Values estimated by a neural network for materials that may not exist (not calculations):

Fm-3m Pt(100) on Pm-3n Nb3Au(100), fit 2 | ML-r2SCAN+rVV10 | Φ(film) − Φ(substrate): 1.71 eV
film of Nb₃B₂(110) on Sc₂C(01-11) | ML-r2SCAN+rVV10 | Φ(film) − Φ(substrate): 1.74 eV